These calculated values have been blurred a little, so none is exact

Crystal; Space group; System; Functional; Remark; Result
baddeleyite-type HfO2; -; calcium in place of one hafnium atom paired with lutetium in place of one hafnium atom; approximate HSE06; "the host may rearrange around Ca_Hf–Lu_Hf(+2); the host may rearrange around Ca_Hf–Lu_Hf(+1)"; ε(+2/+1) referenced to the valence band edge 0.06 eV
4H-SiC; P63mc; Al_Si-Sc_Si pair; approximate HSE06; -; transition level above valence band (-1/-2) 1.62 eV
α-Al2O3; R-3c; Ga_Al-Ge_Al pair; approximate HSE06; -; ε(+1/-1) referenced to the valence band edge 5.45 eV
wurtzite AlN; -; complex of O in place of one N atom and Zr replacing an Al atom; approximate HSE06; -; thermodynamic 0/-1 level above the valence band 4.93 eV
zircon, ZrSiO4; -; F in place of one O atom paired with a F atom occupying an O site; approximate HSE06; "F_O–F_O(0) has rearranged away from the named sites; the host may rearrange around F_O–F_O(0)"; +2/0 level relative to the VBM 4.67 eV
Si2N2O; Cmc21; P at a site normally held by Si paired with one H atom in an interstitial position at nearest-neighbour distance; approximate HSE06; P_Si–H_i(+2) is lower with its parts further apart; ε(+2/0) referenced to the valence band edge 2.83 eV
wurtzite GaN; -; calcium in place of one gallium atom paired with substitutional scandium on the gallium sublattice; approximate HSE06; -; location of ε(+1/0) above the valence band edge 0.18 eV